These calculated values have been blurred a little, so none is exact

wurtzite AlN, nearest-neighbour pair of a single N vacancy and substitutional B on the Al site by approximate HSE06 (remark: B_Al–v_N can rearrange into a lower defect) → (+2/+1) level measured from the valence band maximum 1.17 eV
monoclinic HfO2, vacant oxygen site next to a V_O vacancy by approximate HSE06 → E(+3/+2) − E_VBM 3.49 eV
monoclinic ZrO2, Ge on Zr's site next to Nb on Zr's site by approximate HSE06 → -2/-3 level, VBM-referenced 4.72 eV